Q: What does ML-r2SCAN with HSE06 band edges give for hydrogen at an interstitial site in fluorite calcium fluoride (growth conditions giving the lowest defect formation energy) (remark: further charges may be stable)?
A: The formation energy with the Fermi level at midgap is 1.91 eV.

Task: estimate the ML model of the study of a defect (r2SCAN, against HSE06's band edges) result for gallium-site iron in ordered Ga0.75Al0.25N (Cm) (remark: further charges may be stable).
Answer: defect formation enthalpy at mid-gap EF under the growth conditions most favourable to the defect 1.37 eV